ML estimates for materials that may not exist.

compound & method & remark & effective workfunction Φ$_{eff}$ [eV] \\
\hline
crystalline Ca3NiN4 on amorphous HfO2 & ML-r²SCAN & a learned potential made the glass; this method failed a lab check & 3.63 \\
crystalline V$_3$Nb/a-Al$_2$O$_3$ interface & ML-r²SCAN & a learned potential made the glass; this method failed a lab check & 3.89 \\
largely disordered Ba3Ir on amorphous Al2O3 & ML-r²SCAN & a learned potential made the glass; this method failed a lab check & 3.13 \\
Mo$_3$Ba/a-Al$_2$O$_3$ interface, with 7 O/nm² at the interface & ML-r²SCAN & a learned potential made the glass; this method failed a lab check & 3.24 \\
largely disordered RuZr/a-Al$_2$O$_3$ interface, with 7 O/nm² at the interface & ML-r²SCAN & a learned potential made the glass; this method failed a lab check & 3.96 \\
crystalline Rh$_3$Hf/a-ZrO$_2$ interface & ML-r²SCAN & a learned potential made the glass; this method failed a lab check & 4.28 \\
Sr$_3$Pt/a-SiO$_2$ interface & ML-r²SCAN & a learned potential made the glass; this method failed a lab check & 2.85 \\
LaHf/a-SiO$_2$ interface & ML-r²SCAN & a learned potential made the glass; this method failed a lab check & 3.12 \\
Re$_3$Fe/a-ZrO$_2$ interface, with 7 O/nm² at the interface & ML-r²SCAN & a learned potential made the glass; this method failed a lab check & 4.77 \\
RhW on amorphous HfO2 & ML-r²SCAN & a learned potential made the glass; this method failed a lab check & 4.23 \\
largely disordered LuCr on amorphous HfO2 & ML-r²SCAN & a learned potential made the glass; this method failed a lab check & 3.39 \\
largely disordered Fe$_3$Y/a-HfO$_2$ interface, with 4.5 O/nm² at the interface & ML-r²SCAN & a learned potential made the glass; this method failed a lab check & 3.73 \\
In$_3$Mn/a-HfSiO$_4$ interface & ML-r²SCAN & a learned potential made the glass; this method failed a lab check & 4.22 \\
crystalline Ti$_3$Nb/a-Al$_2$O$_3$ interface, with 7 O/nm² at the interface & ML-r²SCAN & a learned potential made the glass; this method failed a lab check & 3.76 \\
Ni$_3$La/a-ZrO$_2$ interface, with 7 O/nm² at the interface & ML-r²SCAN & a learned potential made the glass; this method failed a lab check & 3.89 \\
V3Ta on amorphous SiO2 & ML-r²SCAN & a learned potential made the glass; this method failed a lab check & 3.95 \\